| compound | symmetry | method | remark | highest-frequency Γ mode without LO–TO splitting [cm^-1] |
|---|---|---|---|---|
| CuInH5 | C2/c | ML-DFT-r2SCAN | without LO-TO splitting | 2120 |
| Mo2Rh3Se10 | Pm-3m, No. 221 | ML-DFT-r2SCAN | without LO-TO splitting | 276 |